Machine-learning estimates, not calculations

ML-estimated r2SCAN+rVV10 gives I-43d Cu15Si4(100) on Fm-3m CaO(100) (remark: this method failed a lab check: work of separation) a work of separation (WoS) of 1.27 J/m².
ML-estimated r2SCAN+rVV10 gives hexagonal BaAg<sub>5</sub>(11-21) deposited on monoclinic Pt<sub>3</sub>Si(110) a work of separation (WoS) of 2.4 J/m².
ML-estimated r2SCAN+rVV10 predicts that P63/mcm Zr5Al3C(0001) on P-6m2 MoC(10-10) has a work of separation (WoS) of 4.42 J/m².
ML-estimated r2SCAN+rVV10 gives La(111) on Ti-ended Ti2SnC(0001) (211 MAX structure) (remark: this method has passed no lab check, and failed one on pairs that react) an interfacial cleavage energy of 2.68 J/m².
ML-estimated r2SCAN+rVV10 gives I-42m V3S(101) on I4/mcm Hf2Ge(112) a work of separation (WoS) of 3.23 J/m².
ML-estimated r2SCAN+rVV10 gives P4/mmm TiAl(101) on F-43m ScPdSb(110) (remark: this method failed a lab check: work of separation) a work of separation (WoS) of 2.5 J/m².
ML-estimated r2SCAN+rVV10 gives cubic PtSn<sub>2</sub>(110) deposited on tetragonal ZnSiAs<sub>2</sub>(110) (remark: this method failed a lab check: work of separation) a work of separation (WoS) of 0.93 J/m².
ML-estimated r2SCAN+rVV10 predicts that hexagonal NiSb(10-11) deposited on B3 BeTe(100) (remark: this method failed a lab check: work of separation) has a work of separation (WoS) of 1.45 J/m².
ML-estimated r2SCAN+rVV10 predicts that tetragonal KrF<sub>2</sub>(112) deposited on ε-ZnO<sub>2</sub>H<sub>2</sub>(001) has a work of separation (WoS) of 0.61 J/m².
ML-estimated r2SCAN+rVV10 predicts that orthorhombic HfSi(001) deposited on orthorhombic TiSi(210) has a work of separation (WoS) of 2.32 J/m².
ML-estimated r2SCAN+rVV10 gives hexagonal MnTe(10-12) deposited on rhombohedral KErS<sub>2</sub>(10-11) a work of separation (WoS) of 0.5 J/m².
ML-estimated r2SCAN+rVV10 predicts that hexagonal Ru(10-10) deposited on rhombohedral LiPb(01-12) has a work of separation (WoS) of 2.63 J/m².
ML-estimated r2SCAN+rVV10 gives rhombohedral Bi(01-12) deposited on monoclinic Ga<sub>2</sub>Se<sub>3</sub>(010) (remark: this method failed a lab check: work of separation) a work of separation (WoS) of 0.47 J/m².
ML-estimated r2SCAN+rVV10 predicts that hexagonal WN(10-10) deposited on trigonal SrZn<sub>2</sub>As<sub>2</sub>(10-11) (remark: this method failed a lab check: work of separation) has a work of separation (WoS) of 0.8 J/m².
ML-estimated r2SCAN+rVV10 gives hexagonal Be(10-10) deposited on rhombohedral Ga<sub>2</sub>O<sub>3</sub>(10-11) (remark: this method failed a lab check: work of separation) a work of separation (WoS) of 2.59 J/m².
ML-estimated r2SCAN+rVV10 gives the NbN(001)–Os(0001) interface (remark: this method has passed no lab check, and failed one on pairs that react) an interfacial cleavage energy of 3.81 J/m².
ML-estimated r2SCAN+rVV10 predicts that the LiYF<sub>4</sub>(112)–Pb(111) interface (remark: this method failed a lab check: a work of adhesion's change between two substrates) has an interfacial cleavage energy of 0.26 J/m².
ML-estimated r2SCAN+rVV10 gives the Sn-terminated Ti<sub>2</sub>SnC(0001)–Hf(0001) interface (remark: this method has passed no lab check, and failed one on pairs that react) an interfacial cleavage energy of 3.43 J/m².
ML-estimated r2SCAN+rVV10 gives Fm-3m TiN(100) on C2/c Cu6Sn5(110) a work of separation (WoS) of 1.25 J/m².
ML-estimated r2SCAN+rVV10 gives orthorhombic TlF<sub>3</sub>(101) deposited on B1 KI(110) a work of separation (WoS) of 0.54 J/m².
ML-estimated r2SCAN+rVV10 gives tetragonal Ta<sub>2</sub>B(001) deposited on tetragonal VNi<sub>3</sub>(001) a work of separation (WoS) of 6.13 J/m².
ML-estimated r2SCAN+rVV10 predicts that orthorhombic ScSi(111) deposited on trigonal BaSb<sub>2</sub>O<sub>6</sub>(10-12) (remark: this method failed a lab check: work of separation) has a work of separation (WoS) of 2.25 J/m².
ML-estimated r2SCAN+rVV10 gives trigonal Ta<sub>2</sub>C(0001) deposited on cubic SrTl(111) a work of separation (WoS) of 2.37 J/m².
ML-estimated r2SCAN+rVV10 gives the Ta-terminated tungsten carbide-structured TaN(10−12)–Nb(110) interface (remark: this method has passed no lab check, and failed one on pairs that react) an interfacial cleavage energy of 4.01 J/m².
ML-estimated r2SCAN+rVV10 predicts that the W<sub>2</sub>C(111)–Co(0001) interface (remark: this method has passed no lab check, and failed one on pairs that react) has an interfacial cleavage energy of 3.89 J/m².
ML-estimated r2SCAN+rVV10 predicts that Pnma ZrPtGe(001) on Pnma Pt2Ge3(001) has a work of separation (WoS) of 2.48 J/m².
ML-estimated r2SCAN+rVV10 gives hexagonal Ru(10-11) deposited on antifluorite Ir<sub>2</sub>P(110) a work of separation (WoS) of 4.81 J/m².
ML-estimated r2SCAN+rVV10 gives hexagonal WN(0001) deposited on face-centered cubic Pt(100) a work of separation (WoS) of 6.33 J/m².
ML-estimated r2SCAN+rVV10 predicts that P6/mmm YB2(10-10) on I4/mcm Co2B(101) has a work of separation (WoS) of 5.74 J/m².
ML-estimated r2SCAN+rVV10 predicts that P6/mmm ZrB2(11-20) on P4/nmm BaHI(001) (remark: this method failed a lab check: work of separation) has a work of separation (WoS) of 0.46 J/m².
ML-estimated r2SCAN+rVV10 gives R-3m Bi4Te3(10-14) on Fm-3m K2S(111) a work of separation (WoS) of 0.33 J/m².
ML-estimated r2SCAN+rVV10 predicts that α-Ta(100) deposited on tetragonal TlInTe<sub>2</sub>(110) (remark: this method failed a lab check: work of separation) has a work of separation (WoS) of 2.4 J/m².